A fitted model's guesses for real and hypothetical materials

* TlVO(SO4)2 (P2_12_12_1), N-on-O substitution: ML-HSE (remark: further charges may be stable) transition level above valence band (+1/0) 0.83 eV
* Re(0001) on SrO-ended SrTiO3(001) (cubic perovskite structure): ML-r²SCAN+rVV10 (remark: this method failed a lab check) work of separation 0.92 J/m²
* Pt6Si2Sb (P-62m): ML-r²SCAN formation energy -0.47 eV per atom
* Sr(OH)Br (P6_3mc), (10-10)-oriented surface: ML-r²SCAN surface energy 0.34 J/m²